Task: estimate the ML-DFT (r2SCAN) result for orthorhombic Al2S2SiTe2Zn (Fmm2).
Answer: high-frequency dielectric constant 6.9

Task: estimate the ML-DFT (r2SCAN) result for rhombohedral AgCa3S8Y3 (R-3m).
Answer: incompressibility 61 GPa